{"formula": "monolayer MoSi2N4 on NbC(100)", "xc": "ML-r2SCAN+rVV10 with HSE06 band edges", "remark": "this method failed a lab check", "electron barrier [eV]": 0.05}
{"formula": "GaSb/Zn0.5625Mg0.4375S0.4375Te0.5625 on GaSb(001)", "xc": "ML-HSE06 + SOC", "remark": "this method failed a lab check", "hole barrier from the first layer into the second [eV]": 1.24}
{"formula": "Cs2K4Sr3Th3S12", "sg": "P212121, no. 19", "case": "temperature: 300", "xc": "ML-r2SCAN+D4", "mean lattice thermal conductivity with one isotope of each element at 300 K by the Boltzmann equation in r2SCAN [W/(m K)]": 1.18}
{"formula": "LaIr5 on AlGaAs2(001)", "xc": "ML-DFT (r2SCAN)", "interface energy [J/m²]": -0.48}
{"formula": "melt-quenched amorphous WN (atomic ratio W:N = 42:58)", "xc": "ML-DFT (r2SCAN)", "remark": "a learned potential made the glass", "density [g/cm³]": 12.21}
{"formula": "Pr3Mg9Zr2Ir10", "sg": "R3m, no. 160", "xc": "ML-DFT (r2SCAN)", "energy of formation [eV/atom]": -0.58}
{"formula": "Rh(100) (Fm-3m)/SrZn2As2(0001) (P-3m1) interface", "xc": "ML-r2SCAN+rVV10", "remark": "this method failed a lab check", "work of separation [J/m²]": 2.79}
{"formula": "melt-quenched amorphous Ta13Ga9.7W7.6O69.7", "xc": "ML-r2SCAN with HSE06's shift", "remark": "a learned potential made the glass; this method failed a lab check", "predicted Tauc gap [eV]": 4.32}